| formula | symmetry | case | functional | result |
|---|---|---|---|---|
| Zr₂Zn₃Pt₃ | #47 | - | ML-r2SCAN meta-GGA | lowest plasmon energy 14 eV |
| CrC₆N₉ | #156 | - | ML-r2SCAN meta-GGA | bandwidth of spin-wave excitations 11 meV |
| Ba₃SrNb₁₂P₁₂O₅₂ | #8 | - | ML-r2SCAN meta-GGA | heat of formation with spin-orbit effects included -2.8 eV/atom |
| Ba₃VAs₂O₉ | #2 | at 300 K | ML-r2SCAN+U | κL 1.3 W/mK |